Estimated by a model fitted to DFT

We ran ML-estimated DFT-HSE06 on Cd substituting for Ge adjacent to a N interstitial in rutile germanium(IV) oxide [P4$_{2}$/mnm, No. 136] (remark: shallow levels aren't counted) and found that its transition level above valence band (+2/+1) is 0.05 eV.
When K substituting for Zr adjacent to N substituting for O in m-zirconium(IV) oxide is calculated with surrogate DFT-HSE06, the binding energy (positive if they attract) (K_Zr(-1) + N_O(+3) → K_Zr–N_O(+2)) is 3.36 eV.
We ran estimated DFT-HSE06 on F substituting for O adjacent to an O self-interstitial in corundum (aluminum(III) oxide) and found that its binding energy (positive if they attract) (F_O(+1) + O_i(-2) → F_O–O_i(-1)) is 2.13 eV.
When Te substituting for O adjacent to a H interstitial in monoclinic hafnium(IV) oxide is calculated with ML-predicted DFT-HSE06 (remark: shallow levels aren't counted), the transition level below conduction band (+7/+5) is 5.01 eV.
We ran ML-DFT-HSE06 on Sr substituting for Ga adjacent to a Be interstitial in wurtzite gallium mononitride [P6$_{3}$mc, No. 186] and found that its binding energy (positive if they attract) (between neutral defects) is 4.1 eV.
When La substituting for Mo adjacent to Y substituting for Mo in 2H-moly disulfide is calculated with surrogate DFT-HSE06, the binding energy (positive if they attract) (La_Mo(-1) + Y_Mo(-1) → La_Mo–Y_Mo(-2)) is -0.07 eV.
When Si substituting for N adjacent to Y substituting for Al in wurtzite aluminium nitride is calculated with surrogate DFT-HSE06, the binding energy (positive if they attract) (Fermi level at mid-gap) is -0.01 eV.
When Be substituting for Si adjacent to a N interstitial in 4H-carborundum [P6$_{3}$mc, No. 186] is calculated with ML-estimated DFT-HSE06 (remark: shallow levels aren't counted), the transition level above valence band (0/-1) is 1.41 eV.
When Hf substituting for In adjacent to Na substituting for In in bixbyite diindium trioxide [Ia-3, No. 206] is calculated with surrogate DFT-HSE06 (remark: shallow levels aren't counted), the transition level above valence band (0/-1) is 0.69 eV.
We ran ML-DFT-r2SCAN on diffusion of interstitial C in orthorhombic disilicon dinitride oxide (net charge 0) and found that its migration barrier is 1.95 eV.
When Cl on O's site next to interstitial Co in wurtzite ZnO [P63mc] is calculated with surrogate DFT-HSE06, the binding energy (positive if they attract) (Cl_O(+1) + Co_i(+2) → Cl_O–Co_i(+3)) is -1.2 eV.
When a vacancy on the Si sublattice adjacent to a Na interstitial in alpha-quartz silicon(IV) oxide [P3$_{2}$21, No. 154] is calculated with ML-predicted DFT-HSE06 (remark: shallow levels aren't counted), the transition level below conduction band (-2/-3) is 2.82 eV.
We ran surrogate DFT-HSE06 on a Cl interstitial adjacent to a Cu interstitial in diamond cubic elemental silicon [Fd-3m, No. 227] and found that its binding energy (positive if they attract) (between neutral defects) is 0.88 eV.
When Co migration by the interstitial mechanism in Sc2O3 [Ia-3] (bixbyite, charge +1) is calculated with estimated DFT-HSE06, the migration barrier is 1.38 eV.
We ran estimated DFT-HSE06 on K substituting for B adjacent to W substituting for B in boron nitride [F-43m, No. 216] and found that its binding energy (positive if they attract) (K_B(0) + W_B(+3) → K_B–W_B(+3)) is 1.19 eV.
When diffusion of interstitial W in zinc-blende indium monophosphide (triply positive) is calculated with ML-DFT-r2SCAN, the migration barrier is 1.7 eV.